Estimates, from a fitted model

# ML-estimated band gap [electron volts]; ML-estimated volume per atom [Å³]; ML-estimated low-frequency dielectric constant
AgAsS is 1.1 22.4 13
BaS4Y2 [I-43d] is 3.0 25.1 14
LiSnAs0.99P0.01S4 is 2.1 23.0 16
BiOBr0.07I0.93 is 1.7 24.3 38
Si0.6Sn0.4SbTe3 is 0.49 31.6 80
Li2EuSnS3.9Se0.1 is 2.2 21.9 11
C6CdN6Sn2 [P-3] is 4.3 18.77 7.4
Sn2SbS1.61O0.39I3 is 1.6 32.9 30
Na6.86K0.14Ba2O6 is 3.7 16.45 12
La2Mn2S2O3 is 1.7 16.83 26
ReTe0.04S0.96Se is 1.3 18.88 15
CaGa2O7Tb2 is 4.8 12.91 16
HLi3O20Sc4Se6 is 5.3 13.76 9
Cd0.21Mg0.79Te is 2.8 33.1 8.0
B3Cl3O13Sr10 is 5.4 16.68 10
Na2CS3 is 3.6 21.5 8
Zn2SbN0.9P2.1 is 1.1 19.02 14
TbTe3Tl is 0.54 32.9 24
As2BrHgO6 is 3.0 14.39 11
C2CoN2 is 3.4 15.60 5.2
SnSe0.06S1.94 [P-3m1] is 2.1 22.9 14
ZnW0.88Mo0.12O4 is 3.5 11.32 16
KS3SbZn is 2.3 25.8 13
Sc0.92Cr0.08CuSeS is 1.2 19.38 17